Estimates for ideal, clean interfaces

crystal; functional; remark; result
hexagonal Na3As(0001) covered by hexagonal Hf(10-11); ML-estimated r2SCAN+rVV10; this method failed a lab check: work of separation; separation work 1.18 J m⁻²
trigonal La2O2Se(01-11) covered by rhombohedral Y2C(0001); ML-estimated r2SCAN+rVV10; this method failed a lab check: work of separation; separation work 1.31 J m⁻²
full-Heusler Co2FeAl(100) covered by orthorhombic perovskite SrNbO3(010); ML-estimated r2SCAN+rVV10; -; separation work 4.1 J m⁻²
hexagonal ZnS(0001)A covered by orthorhombic TiSi(001); ML-estimated r2SCAN+rVV10; this method failed a lab check: work of separation; separation work 1.53 J m⁻²
tetragonal MgF2(101) covered by tetragonal ZnF2(101); ML-estimated r2SCAN+rVV10; -; separation work 1.78 J m⁻²
NiAl(110) coating on Ta2Si(101); ML-estimated r2SCAN+rVV10; this method has passed no lab check, and failed one on pairs that react; ideal work of separation (W_sep) 3.62 J m⁻²
cubic Laves phase MgCu2(111) covered by body-centered cubic W(111); ML-estimated r2SCAN+rVV10; -; separation work 3.88 J m⁻²
P21/m Ir4Si5(001) on Fm-3m Cu(111); ML-estimated r2SCAN+rVV10; -; separation work 3.12 J m⁻²
rhombohedral LaCuO2(11-20) covered by rhombohedral RbNdO2(0001); ML-estimated r2SCAN+rVV10; -; separation work 0.41 J m⁻²
Nb(110) on B-ended ZrB2(0001) (aluminium diboride structure); ML-estimated r2SCAN+rVV10; this method has passed no lab check, and failed one on pairs that react; ideal work of separation (W_sep) 6.99 J m⁻²
AgMg(110) on HfO2(001) (tetragonal zirconia structure); ML-estimated r2SCAN+rVV10; this method failed a lab check: a work of adhesion's change between two substrates; ideal work of separation (W_sep) 1.05 J m⁻²
P21/m Ir4Si5(001) on Pm-3m TiRu(100); ML-estimated r2SCAN+rVV10; -; separation work 5.26 J m⁻²
cubic PrB6(111) covered by hexagonal NbN(10-11); ML-estimated r2SCAN+rVV10; -; separation work 2.72 J m⁻²
face-centered cubic Pb(110) covered by hexagonal AuSn(10-11); ML-estimated r2SCAN+rVV10; -; separation work 1.31 J m⁻²
orthorhombic MoP2(021) covered by cubic TiC(100); ML-estimated r2SCAN+rVV10; -; separation work 1.77 J m⁻²
hexagonal Sc2O2S(0001) covered by cubic Mo3Ga(111); ML-estimated r2SCAN+rVV10; this method failed a lab check: work of separation; separation work 1.89 J m⁻²
cubic CdTe(100) covered by trigonal Nd2O2S(0001); ML-estimated r2SCAN+rVV10; -; separation work 0.41 J m⁻²
rhombohedral KSmS2(10-14) covered by hexagonal Hf(10-10); ML-estimated r2SCAN+rVV10; this method failed a lab check: work of separation; separation work 1.5 J m⁻²
Ca(111) coating on InTaO4(010); ML-estimated r2SCAN+rVV10; this method failed a lab check: a work of adhesion's change between two substrates; ideal work of separation (W_sep) 2.64 J m⁻²
CuAu(101) coating on Re-terminated ReB2(0001); ML-estimated r2SCAN+rVV10; this method has passed no lab check, and failed one on pairs that react; ideal work of separation (W_sep) 3.74 J m⁻²
monoclinic ZrSe3(001) covered by B1 NdTe(100); ML-estimated r2SCAN+rVV10; this method failed a lab check: work of separation; separation work 0.96 J m⁻²
tetragonal Zr3Si(100) covered by tetragonal MnGa(001); ML-estimated r2SCAN+rVV10; -; separation work 3.51 J m⁻²
CuAu(101) coating on VC(001); ML-estimated r2SCAN+rVV10; this method has passed no lab check, and failed one on pairs that react; ideal work of separation (W_sep) 1.95 J m⁻²
wurtzite-stannite Cu2MgSiS4(010) covered by TiSi2(111) (Fddd); ML-estimated r2SCAN+rVV10; this method failed a lab check: work of separation; separation work 0.79 J m⁻²